formula; space group; theory; result
orthorhombic LiBe₂BS₄; #62; ML-r2SCAN+rVV10; E_form -1.01 eV/atom
triclinic Ce₂AlCrIrO₉; #2; ML-r2SCAN+U; average electron effective mass 13.4 m₀